Machine-learning estimates, not calculations

Calculations on a complex of a Cu atom at an interstitial site and a Cu_i interstitial in monoclinic HfO2 (space group P21/c) with ML-estimated HSE06 yield a binding energy (positive if they attract) (Cu_i(+1) + Cu_i(+1) → Cu_i–Cu_i(+2)) of 0.14 eV.